an ML model of a dielectric-dependent hybrid + SOC gives PbHfO3/BaZr0.5Sn0.5O3 on CaZrO3(001) (remark: this method failed a lab check) a band offset CBM(BaZr0.5Sn0.5O3) − CBM(PbHfO3) of 2.31 eV.
an ML model of a dielectric-dependent hybrid + SOC gives the β-Al0.75In0.25GaO3–β-Al0.75In0.5Ga0.75O3 heterointerface on a (−201) β-Al0.75Ga1.25O3 substrate (remark: this method failed a lab check) a band offset CBM(β-Al0.75In0.5Ga0.75O3) − CBM(β-Al0.75In0.25GaO3) of -0.36 eV.
an ML model of a dielectric-dependent hybrid + SOC gives the Ba0.5Sr0.5HfO3–Sr0.5Pb0.5Hf0.5Ti0.5O3 heterointerface on a (001) YLuO3 substrate (remark: this method failed a lab check) a band offset CBM(Sr0.5Pb0.5Hf0.5Ti0.5O3) − CBM(Ba0.5Sr0.5HfO3) of -1.30 eV.
an ML model of a dielectric-dependent hybrid + SOC predicts that BaTiO3/CaZrO3 on Sr0.5Pb0.5SnO3(001) (remark: this method failed a lab check) has a band offset CBM(CaZrO3) − CBM(BaTiO3) of 2.20 eV.
an ML model of a dielectric-dependent hybrid + SOC gives K0.5Ag0.5TaO3/NaSbO3 on Ba0.5Pb0.5Ti0.25Ge0.75O3(001) (remark: this method failed a lab check) a band offset CBM(NaSbO3) − CBM(K0.5Ag0.5TaO3) of -1.14 eV.
an ML model of a dielectric-dependent hybrid + SOC predicts that the β-Al0.75In0.5Ga0.75O3–β-Al0.25In0.25Ga1.5O3 heterointerface on a (−201) β-In0.25Ga1.75O3 substrate (remark: this method failed a lab check) has a band offset CBM(β-Al0.25In0.25Ga1.5O3) − CBM(β-Al0.75In0.5Ga0.75O3) of -0.16 eV.
an ML model of a dielectric-dependent hybrid + SOC gives the β-Al0.75In0.25GaO3–β-(Al0.375Ga0.625)2O3 heterointerface on a (001) β-Ga2O3 substrate (remark: this method failed a lab check) a band offset CBM(β-Al0.75Ga1.25O3) − CBM(β-Al0.75In0.25GaO3) of 0.20 eV.
an ML model of a dielectric-dependent hybrid + SOC gives the SrHfO3–NaSbO3 heterointerface on a (001) NaSbO3 substrate (remark: this method failed a lab check) a band offset CBM(NaSbO3) − CBM(SrHfO3) of -3.16 eV.
an ML model of a dielectric-dependent hybrid + SOC predicts that the β-(In0.125Ga0.875)2O3–β-Al0.25In0.5Ga1.25O3 heterointerface on a (001) β-AlGaO3 substrate (remark: this method failed a lab check) has a band offset CBM(β-Al0.25In0.5Ga1.25O3) − CBM(β-In0.25Ga1.75O3) of -0.07 eV.
an ML model of a dielectric-dependent hybrid + SOC gives BaZr0.75Hf0.25O3/Sr0.5Pb0.5HfO3 on BaZr0.5Ti0.5O3(001) (remark: this method failed a lab check) a band offset CBM(Sr0.5Pb0.5HfO3) − CBM(BaZr0.75Hf0.25O3) of -0.02 eV.
an ML model of a dielectric-dependent hybrid + SOC gives the KNbO3–PbTi0.75Ge0.25O3 heterointerface on a (001) SrTiO3 substrate (remark: this method failed a lab check) a band offset CBM(PbTi0.75Ge0.25O3) − CBM(KNbO3) of 0.64 eV.
an ML model of a dielectric-dependent hybrid + SOC gives the BaSnO3–BaZr0.75Hf0.25O3 heterointerface on a (001) SrZr0.25Sn0.75O3 substrate (remark: this method failed a lab check) a band offset CBM(BaZr0.75Hf0.25O3) − CBM(BaSnO3) of 2.22 eV.
an ML model of a dielectric-dependent hybrid + SOC gives the β-(Al0.375Ga0.625)2O3–β-(Al0.75In0.25)2O3 heterointerface on a (−201) β-Ga2O3 substrate (remark: this method failed a lab check) a band offset CBM(β-Al1.5In0.5O3) − CBM(β-Al0.75Ga1.25O3) of 0.43 eV.
an ML model of a dielectric-dependent hybrid + SOC gives the β-(Al0.25Ga0.75)2O3–β-Al0.25In0.25Ga1.5O3 heterointerface on a (001) β-Al0.25In0.25Ga1.5O3 substrate (remark: this method failed a lab check) a band offset CBM(β-Al0.25In0.25Ga1.5O3) − CBM(β-Al0.5Ga1.5O3) of -0.33 eV.
an ML model of a dielectric-dependent hybrid + SOC gives the Ba0.5Ca0.5Hf0.25Ti0.75O3–BiScO3 heterointerface on a (001) AgNbO3 substrate (remark: this method failed a lab check) a band offset CBM(BiScO3) − CBM(Ba0.5Ca0.5Hf0.25Ti0.75O3) of 0.99 eV.
an ML model of a dielectric-dependent hybrid + SOC gives the YAl0.5In0.5O3–CaZr0.75Sn0.25O3 heterointerface on a (001) SrTiO3 substrate (remark: this method failed a lab check) a band offset CBM(CaZr0.75Sn0.25O3) − CBM(YAl0.5In0.5O3) of -0.18 eV.